Estimated by a model fitted to DFT

According to ML-r2SCAN+rVV10, Mo₃Si(100) with a PdCoO₂(0001) overlayer has an interfacial work of separation of 5.36 J/m^2.
According to ML-r2SCAN+rVV10, BaTe₂(112) with a ZrRu(100) overlayer (remark: this method failed a lab check: work of separation) has an interfacial work of separation of 2.28 J/m^2.